Rb3InSb2 in Ibam
functional: ML-r2SCAN with spin–orbit coupling
linear spin-splitting coefficient for holes: 0.0000 eV Å

CsLaMo2O8 in P2/c
functional: ML-r2SCAN with spin–orbit coupling
linear spin-splitting coefficient for holes: 0.0000 eV Å

ordered Sr0.5Ca0.5F2 in P4/mmm
functional: ML-r2SCAN with spin–orbit coupling
linear spin-splitting coefficient for holes: 0.0000 eV Å

CoGeSe in P2_1/c
functional: ML-r2SCAN with spin–orbit coupling
linear spin-splitting coefficient for holes: 0.0000 eV Å

Sr7Ge(BiO3)6 in R-3
functional: ML-r2SCAN with spin–orbit coupling
linear spin-splitting coefficient for holes: 0.0000 eV Å

Ag3ScBr6 in C2
functional: ML-r2SCAN with spin–orbit coupling
linear spin-splitting coefficient for holes: 0.1314 eV Å

PuBr2Cl2 in Pna2_1
functional: ML-r2SCAN with spin–orbit coupling
linear spin-splitting coefficient for holes: 0.0948 eV Å

Pb3Sb2Te2Se4 in R-3m
functional: ML-r2SCAN with spin–orbit coupling
linear spin-splitting coefficient for holes: 0.0000 eV Å

BeAlGaPtBr10 in P-1
functional: ML-r2SCAN with spin–orbit coupling
linear spin-splitting coefficient for holes: 0.0000 eV Å

Li5YCBr3O3F3 in P21
functional: ML-r2SCAN with spin–orbit coupling
linear spin-splitting coefficient for holes: 0.1072 eV Å

ordered CaTe0.75S0.25 in Cmmm
functional: ML-r2SCAN with spin–orbit coupling
linear spin-splitting coefficient for holes: 0.0000 eV Å

La2AgInTe5 in P1
functional: ML-r2SCAN with spin–orbit coupling
linear spin-splitting coefficient for holes: 0.3217 eV Å

C12H18Cl4N2SeCu in P-1
functional: ML-r2SCAN with spin–orbit coupling
linear spin-splitting coefficient for holes: 0.0000 eV Å

Rb4RaGe2S7 in P4_2/nmc
functional: ML-r2SCAN with spin–orbit coupling
linear spin-splitting coefficient for holes: 0.0000 eV Å

BaSrGaO3 in P-1
functional: ML-r2SCAN with spin–orbit coupling
linear spin-splitting coefficient for holes: 0.0000 eV Å

C15H21NO2 in P-1
functional: ML-r2SCAN with spin–orbit coupling
linear spin-splitting coefficient for holes: 0.0000 eV Å

CeTh2N4 in P1
functional: ML-r2SCAN with spin–orbit coupling
linear spin-splitting coefficient for holes: 0.2030 eV Å

Li2BaW2O8 in P-1
functional: ML-r2SCAN with spin–orbit coupling
linear spin-splitting coefficient for holes: 0.0000 eV Å

Ba5Sn2As6 in Pbam
functional: ML-r2SCAN with spin–orbit coupling
linear spin-splitting coefficient for holes: 0.0000 eV Å

KNaIn2Br6 in R3
functional: ML-r2SCAN with spin–orbit coupling
linear spin-splitting coefficient for holes: 0.1053 eV Å

Cs2As2O6 in Immm
functional: ML-r2SCAN with spin–orbit coupling
linear spin-splitting coefficient for holes: 0.0000 eV Å

SrZr(AsO4)2 in C2/m
functional: ML-r2SCAN with spin–orbit coupling
linear spin-splitting coefficient for holes: 0.0000 eV Å

CaP3NOF18 in P3
functional: ML-r2SCAN with spin–orbit coupling
linear spin-splitting coefficient for holes: 0.0066 eV Å

SrLi2CdF6 in P2_1/m
functional: ML-r2SCAN with spin–orbit coupling
linear spin-splitting coefficient for holes: 0.0000 eV Å

SnBrF in Pnma
functional: ML-r2SCAN with spin–orbit coupling
linear spin-splitting coefficient for holes: 0.0000 eV Å

Bi2RhO4Br in C2/m
functional: ML-r2SCAN with spin–orbit coupling
linear spin-splitting coefficient for holes: 0.0000 eV Å

BaCa2H5F in P4/nmm
functional: ML-r2SCAN with spin–orbit coupling
linear spin-splitting coefficient for holes: 0.0000 eV Å

KAgS in P6_3/mmc
functional: ML-r2SCAN with spin–orbit coupling
linear spin-splitting coefficient for holes: 0.0000 eV Å

Pb2CaSnS4 in P2/c
functional: ML-r2SCAN with spin–orbit coupling
linear spin-splitting coefficient for holes: 0.0000 eV Å

Mg(ClO3)2 in P2_1/c
functional: ML-r2SCAN with spin–orbit coupling
linear spin-splitting coefficient for holes: 0.0000 eV Å

AlRhO3 in R3c
functional: ML-r2SCAN with spin–orbit coupling
linear spin-splitting coefficient for holes: 0.1588 eV Å

Eu(OH)2Br in P2_1/m
functional: ML-r2SCAN with spin–orbit coupling
linear spin-splitting coefficient for holes: 0.0000 eV Å